Estimates for ideal, clean interfaces

[ML-r²SCAN+rVV10] P213 PdGa(111) on Cmcm Nb2B3(010): ideal work of separation = 4.1 J/m²
[ML-r²SCAN+rVV10] Pm-3m SmRh(100) on Pbcn ditungsten carbide (010): ideal work of separation = 4.72 J/m²
[ML-r²SCAN+rVV10] Fm-3m lanthanum antimonide (100) on P63/mmc trititanium aluminide (10-10): ideal work of separation = 2.21 J/m²
[ML-r²SCAN+rVV10] P-3m1 palladium ditelluride (0001) on Fm-3m strontium fluoride (110) (remark: this method failed a lab check: work of separation): ideal work of separation = 0.25 J/m²
[ML-r²SCAN+rVV10] P6/mmm LaZn5(11-21) on R-3m strontium cyanamide (11-20) (remark: this method failed a lab check: work of separation): ideal work of separation = 0.86 J/m²
[ML-r²SCAN+rVV10] Fd-3m YNi2(111) on P-62m tantalum nitride (10-10): ideal work of separation = 4.29 J/m²
[ML-r²SCAN+rVV10] P63/mmc Ta2AlC(0001) on F-43m gallium arsenide (111)B (remark: this method failed a lab check: work of separation): ideal work of separation = 3.47 J/m²
[ML-r²SCAN+rVV10] Fm-3m scandium monoselenide (100) on F-43m TbNiSb(100) (remark: this method failed a lab check: work of separation): ideal work of separation = 1.35 J/m²
[ML-r²SCAN+rVV10] R-3m NaHoS2(10-11) on Cmcm CaPtO3(110): ideal work of separation = 1.75 J/m²
[ML-r²SCAN+rVV10] Pbcm TlF(100) on Pnma Ca2SiO4(010): ideal work of separation = 0.72 J/m²
[ML-r²SCAN+rVV10] P42/mnm iridium oxide (110) on P4/mmm NbIr(101): ideal work of separation = 3.81 J/m²
[ML-r²SCAN+rVV10] tantalum pentoxide (110)/lithium(110) interface (remark: this method failed a lab check: a work of adhesion's change between two substrates): ideal work of separation = 2.15 J/m²